Formula & Functional & Remark & Schottky barrier to the conduction band [eV] \\
\hline
Pm-3m LaB6(111) on R3m GeTe(11-20) & ML-r2SCAN+rVV10 with HSE06 band edges & this method failed a lab check & 0.53 \\
tetragonal YSi$_{2}$(001) contact on cubic ZnS(110), lattice match 2 & ML-r2SCAN+rVV10 with HSE06 band edges & this method failed a lab check & 1.51 \\
Pm-3m TbHg(100) on F-43m BeTe(110) & ML-r2SCAN+rVV10 with HSE06 band edges & this method failed a lab check; 4f levels left out & 1.02 \\
Ag(110) contact on NaRhO$_{2}$(10$\bar{1}$4) & ML-r2SCAN+rVV10 with HSE06 band edges & this method failed a lab check & 1.88 \\
ScRh$_{3}$(100) contact on ZnSnP$_{2}$(110) & ML-r2SCAN+rVV10 with HSE06 band edges & this method failed a lab check & 0.85 \\
Fm-3m Pd(110) on Ia-3 La2O3(110) & ML-r2SCAN+rVV10 with HSE06 band edges & this method failed a lab check & 2.23 \\
NbGe$_{2}$(0001) contact on InGaSb$_{2}$(100) [zincblende (110)] & ML-r2SCAN+rVV10 with HSE06 band edges & this method failed a lab check & -0.05 \\
Pmmn Ag3Sn(100) on P63mc PbI2(0001) [4H polytype] & ML-r2SCAN+rVV10 with HSE06 band edges & this method failed a lab check & -0.18 \\
Ir(110) contact on InAs(100) & ML-r2SCAN+rVV10 with HSE06 band edges & this method failed a lab check & -0.06 \\
NdHg(100) contact on CaAgP(10$\bar{1}$0) & ML-r2SCAN+rVV10 with HSE06 band edges & this method failed a lab check; 4f levels left out & -0.06 \\
ScPt(110) contact on SiGe(110) & ML-r2SCAN+rVV10 with HSE06 band edges & this method failed a lab check & 0.69 \\
I41/amd Sn(100) on Pnnm Bi2O2S(110), fit 3 & ML-r2SCAN+rVV10 with HSE06 band edges & this method failed a lab check & -0.41 \\